Surrogate-model predictions

{"formula": "Lu(0001)/Nb6C5(11-1)", "xc": "ML-estimated r²SCAN+rVV10", "ideal work of separation [J/m2]": 3.96}
{"formula": "TbMg(111)/IrO2(101)", "xc": "ML-estimated r²SCAN+rVV10", "ideal work of separation [J/m2]": 5.27}
{"formula": "P-3m1 TiSe2(0001) on F-43m CdS(100)", "xc": "ML-estimated r²SCAN+rVV10", "remark": "this method failed a lab check: work of separation", "ideal work of separation [J/m2]": 0.33}
{"formula": "Pt3Si(11-1)/HfIr3(110)", "xc": "ML-estimated r²SCAN+rVV10", "ideal work of separation [J/m2]": 4.41}
{"formula": "P21/c Sr2B2O5(101) on R-3c Ga2O3(01-12)", "xc": "ML-estimated r²SCAN+rVV10", "ideal work of separation [J/m2]": 1.11}
{"formula": "RuO2(110)/Ag2MoO4(110)", "xc": "ML-estimated r²SCAN+rVV10", "remark": "this method failed a lab check: work of separation", "ideal work of separation [J/m2]": 0.96}
{"formula": "Pt2Si(101)/PtSb(10-11)", "xc": "ML-estimated r²SCAN+rVV10", "ideal work of separation [J/m2]": 2.48}
{"formula": "fcc Co(110)/rhombohedral MoS2(0001)", "xc": "ML-estimated r²SCAN+rVV10", "remark": "this method failed a lab check: work of separation", "ideal work of separation [J/m2]": 1.26}
{"formula": "FeSn(20-21)/ZnCN2(110)", "xc": "ML-estimated r²SCAN+rVV10", "remark": "this method failed a lab check: work of separation", "ideal work of separation [J/m2]": 0.5}
{"formula": "BaTiF6(10-10)/MgSc2S4(100)", "xc": "ML-estimated r²SCAN+rVV10", "ideal work of separation [J/m2]": 0.74}
{"formula": "Pm-3m Cu3Au(111) on P21 Te2O5(100)", "xc": "ML-estimated r²SCAN+rVV10", "remark": "this method failed a lab check: work of separation", "ideal work of separation [J/m2]": 1.65}
{"formula": "F-43m GaAs(110) on R-3m CaCN2(11-20)", "xc": "ML-estimated r²SCAN+rVV10", "ideal work of separation [J/m2]": 0.81}
{"formula": "bcc W(111)/ErAs(100)", "xc": "ML-estimated r²SCAN+rVV10", "ideal work of separation [J/m2]": 2.53}
{"formula": "P63/mmc Tc(0001) on P63/m Nb3Se4(10-10)", "xc": "ML-estimated r²SCAN+rVV10", "ideal work of separation [J/m2]": 1.94}
{"formula": "P-62m Pd2Ge(10-10) on P63/mmc InSe(0001)", "xc": "ML-estimated r²SCAN+rVV10", "remark": "this method failed a lab check: work of separation", "ideal work of separation [J/m2]": 0.78}
{"formula": "Dy(0001)/AlB2(0001)", "xc": "ML-estimated r²SCAN+rVV10", "ideal work of separation [J/m2]": 4.47}
{"formula": "WN(10-10)/RbHoSe2(10-14)", "xc": "ML-estimated r²SCAN+rVV10", "remark": "this method failed a lab check: work of separation", "ideal work of separation [J/m2]": 0.52}
{"formula": "I-42d CdGeAs2(100) on P213 ZrOS(100)", "xc": "ML-estimated r²SCAN+rVV10", "ideal work of separation [J/m2]": 1.8}
{"formula": "hexagonal C(0001)/TiPtSn(110)", "xc": "ML-estimated r²SCAN+rVV10", "remark": "this method failed a lab check: work of separation", "ideal work of separation [J/m2]": 0.49}
{"formula": "Cmcm Pd3S(110) on I4/mcm Pt3Ge(112)", "xc": "ML-estimated r²SCAN+rVV10", "ideal work of separation [J/m2]": 2.95}
{"formula": "CaCN2(01-12)/Ba4As2O(101)", "xc": "ML-estimated r²SCAN+rVV10", "ideal work of separation [J/m2]": 0.48}
{"formula": "ThRh3(100)/Lu(10-10)", "xc": "ML-estimated r²SCAN+rVV10", "ideal work of separation [J/m2]": 5.39}
{"formula": "V3B4(001)/bcc W(110)", "xc": "ML-estimated r²SCAN+rVV10", "ideal work of separation [J/m2]": 5.2}
{"formula": "Ti2Se(010)/orthorhombic BiVO4(001)", "xc": "ML-estimated r²SCAN+rVV10", "remark": "this method failed a lab check: work of separation", "ideal work of separation [J/m2]": 2.53}
{"formula": "Fm-3m ThSe(100) on I4mm Pb2ZrTiO6(110) [perovskite (100)]", "xc": "ML-estimated r²SCAN+rVV10", "remark": "this method failed a lab check: work of separation", "ideal work of separation [J/m2]": 2.32}
{"formula": "Al(111)/ZnTe(111)B", "xc": "ML-estimated r²SCAN+rVV10", "remark": "this method failed a lab check: work of separation", "ideal work of separation [J/m2]": 0.61}
{"formula": "P4/mmm FePt(100) on Pnnm Zr2Se(100)", "xc": "ML-estimated r²SCAN+rVV10", "ideal work of separation [J/m2]": 3.39}
{"formula": "Pm-3m ScPt3(100) on Pm-3m Pd3Sn(111)", "xc": "ML-estimated r²SCAN+rVV10", "ideal work of separation [J/m2]": 3.3}
{"formula": "Fddd Sc2Te3(001) on Fm-3m Rb2Se(110)", "xc": "ML-estimated r²SCAN+rVV10", "ideal work of separation [J/m2]": 0.61}
{"formula": "Ru(10-10)/InGaO3(0001)", "xc": "ML-estimated r²SCAN+rVV10", "remark": "this method failed a lab check: work of separation", "ideal work of separation [J/m2]": 1.79}
{"formula": "P-3m1 Ta2C(0001) on P4/mmm MnAl(001)", "xc": "ML-estimated r²SCAN+rVV10", "ideal work of separation [J/m2]": 4.66}
{"formula": "CuSbS2(001)/BP(100)", "xc": "ML-estimated r²SCAN+rVV10", "ideal work of separation [J/m2]": 1.57}